Neural-network predictions for materials that may not exist (not simulated directly):

We ran ML-r²SCAN on glassy Hf₂₂.₈Al₁₀.₂Si₂.₁O₆₅ (remark: a learned potential made the glass) and found that its static relative permittivity is 15.2.

When a dilute Bi solute in Hf [P63/mmc] is calculated with ML-r²SCAN, the ΔH_sol (elemental solute reference) is -0.21 eV.

When β-Al0.75Ga1.25O3/β-Al0.75In0.5Ga0.75O3 on β-Al1.5In0.25Ga0.25O3(010) is calculated with an ML model of a dielectric-dependent hybrid + spin-orbit coupling (remark: this method failed a lab check), the valence band step from the second layer to the first layer is -0.08 eV.

We ran ML-r²SCAN on PdGeS [Pca21] and found that its static εr is 29.3.